Estimates, from a fitted model

compound | ML-estimated band gap [eV]
Er6Co7GeSe5I8: 1.10
Ba2GaNbO9Sb2: 3.13
Sr2Cu2Zr0.98Hf0.02S5: 1.49
Li2ReS6Te [P21/c]: 1.49
Hf0.94Cu0.06S2: 1.86
ZrPb2O4: 2.93
Ag3SBr0.15I0.85: 1.03
Bi3NdO6: 2.59